# Approximate values from a learned model for real and hypothetical materials (not calculations)

1. AgCoSc (C2/m, #12): ML-DFT (r2SCAN) plasma frequency 3.08 eV
2. Sr2Pd (P63mc): ML-r2SCAN+rVV10 plasma frequency 2.20 eV
3. Hf2NiP (P4/mmm): ML-DFT (r2SCAN) plasma frequency 3.83 eV
4. Cu$_2$Hf$_6$PdS$_3$Si$_6$ (P4/mmm, #123): ML-DFT (r2SCAN) plasma frequency 3.20 eV
5. Ag$_2$Ga$_2$Sc$_3$ (P$\bar{1}$, #2): ML-DFT (r2SCAN) plasma frequency 2.78 eV
6. ordered Hf$_{0.5}$Zr$_{0.5}$ReMo (R3m, #160): ML-r2SCAN, from the Fermi surface mean plasma frequency 4.40 eV
7. Ba2LaSn3Au (C2/m): ML-DFT (r2SCAN) plasma frequency 1.56 eV
8. Al$_2$Mg$_4$Pd$_3$Zn$_{27}$ (P6$_3$/mmc, #194): ML-DFT (r2SCAN) plasma frequency 4.45 eV
9. AgHf$_3$IrW (P4/mmm, #123): ML-DFT (r2SCAN) plasma frequency 4.24 eV
10. CoSc$_3$Ta$_4$ (Pmmm, #47): ML-DFT (r2SCAN) plasma frequency 3.36 eV
11. CuS$_{11}$Te$_3$Ti$_7$ (P3m1, #156): ML-r2SCAN+rVV10, from the Fermi surface mean plasma frequency 1.94 eV
12. AgCaSi (Imm2, #44): ML-DFT (r2SCAN) plasma frequency 3.13 eV
13. Ca12ZrGa12Ag3 (Cmce): ML-DFT (r2SCAN) plasma frequency 2.25 eV
14. Cu$_2$SrZn$_9$ (I4$_1$/amd, #141): ML-DFT (r2SCAN) plasma frequency 3.97 eV
15. Ba$_3$Cu$_2$In$_4$Mg$_5$Zn$_5$ (I4/m, #87): ML-DFT (r2SCAN) plasma frequency 3.59 eV
16. Pr3P2N (I222): ML-r2SCAN+rVV10 plasma frequency 0.48 eV
17. NiPdSi$_2$Sr (I$\bar{4}$m2, #119): ML-DFT (r2SCAN) plasma frequency 5.22 eV
18. SnTe$_4$Y$_2$ (P4/mmm, #123): ML-r2SCAN+rVV10 plasma frequency 1.78 eV
19. AlCScY$_2$ (P4/nbm, #125): ML-DFT (r2SCAN) plasma frequency 1.02 eV
20. GeRu$_4$Sc$_5$ (P4/mmm, #123): ML-DFT (r2SCAN) plasma frequency 5.28 eV
21. Ba$_2$GaRh$_4$Si$_3$ (P$\bar{4}$m2, #115): ML-DFT (r2SCAN) plasma frequency 3.80 eV
22. Au$_6$Dy$_4$Er$_2$GaIn$_2$ (Imm2, #44): ML-DFT (r2SCAN) plasma frequency 2.92 eV
23. Pd$_3$RuSc$_{10}$ (Cmce, #64): ML-DFT (r2SCAN) plasma frequency 1.49 eV
24. InRh$_7$Zn$_5$ (Imm2, #44): ML-DFT (r2SCAN) plasma frequency 3.88 eV